Estimates for ideal, clean interfaces

Formula; Functional; Remark; Result
Pm3̄m LaPb₃(100)/I4₁/amd ThSiO₄(110) stack; ML-r²SCAN+rVV10; this method failed a lab check: work of separation; work of separation per unit area 0.95 J/m²
Pm3̄m NdB₆(111)/R3̄m Ba₃As₂O₈(0001) stack; ML-r²SCAN+rVV10; this method failed a lab check: work of separation; work of separation per unit area 0.68 J/m²
Cmcm YSi(010) on C2/m Al2O3(100); ML-r²SCAN+rVV10; this method failed a lab check: work of separation; work of separation per unit area 0.6 J/m²
W(110) on PtCoO2(01−12) (delafossite structure); ML-r²SCAN+rVV10; this method has passed no lab check, and failed one on pairs that react; interface separation energy 3.97 J/m²
Fd3̄m YRh₂(110)/I4/mcm Ba₃SiO₅(112) stack; ML-r²SCAN+rVV10; this method failed a lab check: work of separation; work of separation per unit area 1.53 J/m²
P4/nmm Bi₂OS₂(001)/F4̄3m TiCoSb(100) stack; ML-r²SCAN+rVV10; -; work of separation per unit area 2.1 J/m²
Fd3̄m LuIr₂(111)/Fd3̄m LaNi₂(111) stack; ML-r²SCAN+rVV10; -; work of separation per unit area 4.13 J/m²
Pm3̄m VTc(110)/Pm3̄m BaSnO₃(110) stack; ML-r²SCAN+rVV10; this method failed a lab check: work of separation; work of separation per unit area 2.91 J/m²
P3₁21 IrGe₄(0001)/Fm3̄m Be₂C(111) stack; ML-r²SCAN+rVV10; this method failed a lab check: work of separation; work of separation per unit area 1.49 J/m²
I4₁md TaP(103)/Fm3̄m NbC(100) stack; ML-r²SCAN+rVV10; -; work of separation per unit area 1.66 J/m²
Pnma Ir₂Si(010)/F4̄3m GaN(110) stack; ML-r²SCAN+rVV10; this method failed a lab check: work of separation; work of separation per unit area 2.9 J/m²
P6/mmm YSi₂(101̄1)/4H SiC(112̄0) stack; ML-r²SCAN+rVV10; this method failed a lab check: work of separation; work of separation per unit area 2.04 J/m²